Surrogate-model predictions

Tl (0001) coating on Ti-terminated Ti₂SC (0001) by ML-r²SCAN+rVV10 (remark: this method has passed no lab check, and failed one on pairs that react) => interface separation energy 2.3 J/m^2
I41/amd MoB(001) on Cmcm CaPtO3(011) by ML-r²SCAN+rVV10 (remark: this method failed a lab check: work of separation) => work of separation per unit area 2.96 J/m^2
D03 LaMg₃ (100) on cubic BaF₂ (111) by ML-r²SCAN+rVV10 (remark: this method failed a lab check: work of separation) => work of separation per unit area 0.63 J/m^2
tetragonal Ta₄N₅ (001) on NaCl-type InTe (100) by ML-r²SCAN+rVV10 => work of separation per unit area 1.18 J/m^2